Machine-learning estimates, not calculations

According to ML-predicted r2SCAN+rVV10, ZrSi₂ (010) deposited on Cu₂ZnGeS₄ (001) (remark: this method failed a lab check: work of separation) has a work of separation of 2.04 J/m2. At the ML-predicted r2SCAN+rVV10 level, PdGe (101) deposited on VH₂ (111) shows a work of separation of 1.72 J/m2. According to ML-predicted r2SCAN+rVV10, CrB (010) deposited on TbZn (110) has a work of separation of 3.86 J/m2. According to ML-predicted r2SCAN+rVV10, monoclinic MoO₂ (010) deposited on Tm (0001) has a work of separation of 4.1 J/m2. According to ML-predicted r2SCAN+rVV10, YbSi₂ (101̄1) deposited on CdSiAs₂ (110) (remark: this method failed a lab check: work of separation) has a work of separation of 1.19 J/m2. According to ML-predicted r2SCAN+rVV10, V₃Sb (110) deposited on FeP₂ (010) (remark: this method failed a lab check: work of separation) has a work of separation of 5.11 J/m2. At the ML-predicted r2SCAN+rVV10 level, ScB₁₂ (100) deposited on orthorhombic BiVO₄ (010) (remark: this method failed a lab check: work of separation) shows a work of separation of 1.8 J/m2. According to ML-predicted r2SCAN+rVV10, CaF₂ (111) deposited on CdCl₂ (0001) has a work of separation of 0.28 J/m2. According to ML-predicted r2SCAN+rVV10, CuBr (100) deposited on AlP (110) has a work of separation of 1.05 J/m2. At the ML-predicted r2SCAN+rVV10 level, PdCoO₂ (011̄5) deposited on Sr₃V₂O₈ (0001) (remark: this method failed a lab check: work of separation) shows a work of separation of 1 J/m2. At the ML-predicted r2SCAN+rVV10 level, PtTe (0001) deposited on Hf (101̄0) shows a work of separation of 2.27 J/m2. According to ML-predicted r2SCAN+rVV10, monoclinic MoO₂ (100) deposited on NiS (112̄0) has a work of separation of 0.81 J/m2. At the ML-predicted r2SCAN+rVV10 level, SrSnO₃ (001) deposited on Na₂Se (110) shows a work of separation of 0.96 J/m2. At the ML-predicted r2SCAN+rVV10 level, NiSi (111) covered by Li (110) (remark: this method has passed no lab check, and failed one on pairs that react) shows a work of separation of 2.21 J/m2. According to ML-predicted r2SCAN+rVV10, AlP (110) deposited on ZnV₂O₆ (001) has a work of separation of 1.01 J/m2. At the ML-predicted r2SCAN+rVV10 level, TaN (101̄1) (P6̄2m) deposited on HgIn (011̄2) shows a work of separation of 1.6 J/m2. At the ML-predicted r2SCAN+rVV10 level, hexagonal NbN (101̄2) deposited on Au (111) shows a work of separation of 3.5 J/m2. According to ML-predicted r2SCAN+rVV10, Ta₂B (101) covered by La (111) (remark: this method has passed no lab check, and failed one on pairs that react) has a work of separation of 3.1 J/m2. According to ML-predicted r2SCAN+rVV10, PtCoO₂ (0001) deposited on tetragonal MoO₂ (100) has a work of separation of 3.42 J/m2. At the ML-predicted r2SCAN+rVV10 level, Au (100) deposited on Hf₂Ge (112) shows a work of separation of 3.91 J/m2. At the ML-predicted r2SCAN+rVV10 level, Ba₂ZrO₄ (001) deposited on Cs₂S₃ (110) shows a work of separation of 0.24 J/m2. According to ML-predicted r2SCAN+rVV10, LaOF (101) deposited on CaAgAs (0001) has a work of separation of 0.69 J/m2. At the ML-predicted r2SCAN+rVV10 level, NiAl (110) deposited on CuAl₂ (110) shows a work of separation of 2.77 J/m2. At the ML-predicted r2SCAN+rVV10 level, PrMg₂ (111) deposited on Ni₃P (110) shows a work of separation of 2.66 J/m2.